lanthanum tin antimonide LaSnSb2 [C222_1] by ML-DFT (r2SCAN) => F_vib(298 K) -65 meV/atom
Sc2Ti2AsP [I4mm] by ML-DFT (r2SCAN) => Pugh's ductility index (B/G) 1.53
a-Al2O3–ZrO2–SiO2 (65.3 mol% Al2O3, 29.8 mol% ZrO2, 5 mol% SiO2) by ML-r²SCAN+rVV10 (remark: a learned potential made the glass) => mean nearest-neighbour bond distance 1.880 Å
a-TeO2–Nb2O5 (81 mol% TeO2, 19 mol% Nb2O5) by ML-r²SCAN+rVV10 (remark: a learned potential made the glass) => avg. CN of cations 4.58
SrCo3(P2O7)2 [R-3m] by ML-r²SCAN+U => Curie–Weiss θ -13 K
strontium tungsten oxide Sr2WO5 [C2], at a temperature of 300 K by ML-DFT (r2SCAN) => percentage contribution of tunneling to thermal conductivity 7.5
C4H5BO6 [P2_1] by ML-r²SCAN and r²SCAN+rVV10 => refractive index n 1.571
Y3Ga4BiO12 [C2/m] by ML-hybrid DFT (HSE06) => refractive index n 2.04
Rh(001)/Sr-terminated SrHfO3(101) by ML-r²SCAN+rVV10 => interfacial distance 2.31 Å
Ba-Sr-Au compound BaSrAu [Pbca] by ML-DFT (r2SCAN) => best-axis ρλ 30.3 ×10⁻¹⁶ Ω m²
Cs8K4HfNp2O15 [C2/m] by ML-r²SCAN shifted to the HSE06 gap => η_max of an ideal 0.5 μm thick solar cell (direct transitions only) 1.2 %
Sr2AcGaMo2O10 [C2/c] by ML-r²SCAN+U => Curie–Weiss θ 11 K